Surrogate-model predictions

According to ML-HSE06, As substituting for O next to a single In atom replacing Zr in HfZrO4 in Pc (an ordered alloy) has a fixed-charge binding energy (q = +4) of 1.52 eV.
According to ML-predicted HSE06, As on Al's site next to Se on N's site in wurtzite AlN (remark: shallow levels aren't counted) has a ε(+1/-1) referenced to the valence band edge of 4.26 eV.
According to ML-HSE06, the As_Ga-V_Ga complex in ZB GaAs has an energy lowering upon pairing, As_Ga(+1) + v_Ga(-2) → As_Ga–v_Ga(-1) of 1.47 eV.
According to ML-HSE06, a complex of a Ge_C substitution and a silicon vacancy in 4H-SiC (remark: shallow levels aren't counted) has a transition level above valence band (-1/-2) of 2.34 eV.
At the ML-predicted HSE06 level, Fe at a Zr site paired with Ti substituting for Zr in monoclinic ZrO2 shows a binding energy of the -1 complex of 0.09 eV.
According to ML-HSE06, the Br_O-V_Hf pair in monoclinic HfO2 in P21/c has a pair binding energy at total charge -1 of 3.97 eV.
At the ML-HSE06 level, a nearest-neighbor pair of a La atom occupying a Si site and C on the Si site in zinc-blende SiGe (an ordered alloy) shows an energy released by the reaction C_Si(0) + La_Si(0) → C_Si–La_Si(0) of 0.66 eV.
At the ML-HSE06 level, a complex of an In_Si substitution and lanthanum at a silicon site in sinoite (Si2N2O) shows a binding energy (positive if they attract) (Fermi level at mid-gap) of -0.67 eV.
At the ML-HSE06 level, the Ba_Al-P_O complex in theta-Al2O3 in C2/m shows a binding energy of the pair in charge state +2 of 3.96 eV.
According to ML-HSE06, Cl at a site normally held by C next to Cl at an interstitial site in diamond has a pair binding energy at total charge +3 of -0.57 eV.
At the ML-r2SCAN level, S migration by the vacancy mechanism in CoSi2 in Fm-3m (fluorite-type, on Co's site, paired with a vacancy of Co) shows a migration enthalpy of 3.1 eV.
According to surrogate r2SCAN, Cr atom at an interstitial site in the +1 charge state in ZnTe in F-43m (zinc-blende) has a migration barrier of 0.51 eV.
According to ML-r2SCAN, Hf interstitial in charge state +2 in bixbyite In2O3 has an activation energy for migration of 1.89 eV.
At the estimated HSE06 level, a Si atom occupying a Ti site next to a Co interstitial in anatase TiO2 in I41/amd shows a binding energy with the Fermi level at the host's own trapped hole's level of 0.33 eV.
According to ML-HSE06, an extra, interstitial gallium atom beside bromine in place of one nitrogen atom in wurtzite GaN has a binding energy (positive if they attract) (Br_N(+2) + Ga_i(+1) → Br_N–Ga_i(+3)) of -0.93 eV.
According to estimated HSE06, Ag on Si's site next to Te on O's site in zircon (ZrSiO4) has a binding energy (positive if they attract) (Ag_Si(-1) + Te_O(+2) → Ag_Si–Te_O(+1)) of 4.18 eV.
According to estimated HSE06, C on W's site next to Mg on W's site in 2H-WSe2 (remark: shallow levels aren't counted) has a thermodynamic charge transition level (-2/-3) from the valence band of 1.24 eV.
According to ML-HSE06, La at a site normally held by Mo next to Si on the Mo sublattice in bulk 2H-MoS2 has an energy gain upon La_Mo(0) + Si_Mo(0) → La_Mo–Si_Mo(0) of 1.11 eV.
According to surrogate HSE06, Ag on the Si sublattice directly beside a single Mn interstitial in silicon has a neutral-state association energy of 2.03 eV.
At the estimated HSE06 level, a Sn atom occupying a B site beside Si on the B site in zinc-blende BAs (remark: shallow levels aren't counted) shows a +2/+1 thermodynamic level (from VBM) of 1.72 eV.
According to surrogate HSE06, the Zn_W substitutional defect paired with a single Fe interstitial at nearest-neighbour distance in bulk 2H-WS2 (remark: shallow levels aren't counted) has a depth of the 0/-1 level below the CBM of 1.14 eV.
At the ML-HSE06 level, Cu substituting for In and a single Mg atom replacing In side by side in zinc-blende InP shows an energy lowering upon pairing, Cu_In(0) + Mg_In(-1) → Cu_In–Mg_In(-1) of 0.11 eV.
According to ML-estimated HSE06, migration of interstitial As in ZnSe in F-43m (zinc-blende, charge +1) has an energy barrier for diffusion (excluding formation) of 0.61 eV.
According to ML-HSE06, La on Zn's site next to a vacancy of O in zincite (ZnO) (remark: shallow levels aren't counted) has a E(+3/+1) − E_VBM of 1.12 eV.